Values estimated by a neural network for real and hypothetical materials (not calculations):

Within ML-r2SCAN with HSE06 band edges, RhSi on 3C-SiC(110) (remark: this method failed a lab check) is found to have an electron injection barrier of 0.62 eV.
Within ML-r2SCAN with HSE06 band edges, Mn₅Si₃/AlN(0001) (remark: this method failed a lab check) is found to have an electron injection barrier of 2.35 eV.